Machine-learning estimates, not calculations

[ML-estimated r2SCAN] Ge in Fd-3m, Mo_Ge–V_Ge pair carrying total charge +1, diamond-cubic: long-range migration barrier = 1.54 eV
[ML-estimated HSE06] corundum (Al2O3), Li_i defect with a vacant O site as its nearest neighbour: binding energy (positive if they attract) (between neutral defects) = 2.6 eV
[ML-HSE06] zinc-blende SiGe in F-43m, nearest-neighbour configuration of the Na interstitial and an interstitial Li atom, an ordered alloy: binding energy with pair and constituents neutral = 0.13 eV
[ML-estimated r2SCAN] SnO2 in P42/mnm, migration of interstitial Cr, rutile, charge +4: migration barrier = 1.28 eV
[ML-predicted HSE06] B1 MgO, substitutional F on the O site paired with a single Y atom replacing Mg at nearest-neighbour distance: energy lowering upon pairing, F_O(+1) + Y_Mg(0) → F_O–Y_Mg(+1) = 0.19 eV
[ML-predicted HSE06] InGaZnO4 in P2/m, nearest-neighbor pair of Sc replacing an In atom and Na substituting for In, an ordered alloy: reaction energy gain for Na_In(0) + Sc_In(0) → Na_In–Sc_In(0) = 0.23 eV
[ML-predicted HSE06] 4H-SiC in P63mc, As in place of one Si atom paired with Pt at a C site (remark: shallow levels aren't counted): ε(+3/+2) above the valence band maximum = 0.14 eV
[ML-estimated HSE06] CaF2 in Fm-3m, Mn_Ca-O_F complex (remark: shallow levels aren't counted): (-1/-2) level measured from the valence band maximum = 7.81 eV
[surrogate HSE06] bixbyite In2O3, complex of As in place of one O atom and an In interstitial: energy gain upon As_O(+3) + In_i(+3) → As_O–In_i(+6) = -2.04 eV
[ML-estimated r2SCAN] GeO2, interstitial P in the +1 charge state, α-quartz: migration enthalpy = 1.44 eV
[surrogate HSE06] Cu2O in Pn-3m, interstitial Si atoms, q = +4, cuprite: energy barrier for diffusion (excluding formation) = 1.2 eV
[surrogate HSE06] zinc-blende InP, Be_i-Cr_i pair (remark: shallow levels aren't counted): (+1/0) level measured from the valence band maximum = 1.23 eV
[estimated HSE06] α-quartz SiO2, Fe_Si-Mg_Si complex (remark: shallow levels aren't counted): distance of the -1/-2 level below the conduction band = 4.27 eV
[ML-HSE06] Hf0.5Zr0.5O2 in hafnia's polar orthorhombic form, with Hf and Zr in alternate (001) planes, Ba_Zr substitution paired with an extra, interstitial K atom: neutral binding energy = 4.23 eV
[surrogate HSE06] zinc-blende GaAs in F-43m, Cd on Ga's site next to Mg on Ga's site (remark: shallow levels aren't counted): 0/-1 level, VBM-referenced = 0.03 eV
[estimated HSE06] zinc-blende GaP in F-43m, Sc atom occupying a Ga site paired with a Ga vacancy (remark: shallow levels aren't counted): transition level above valence band (0/-1) = 0.5 eV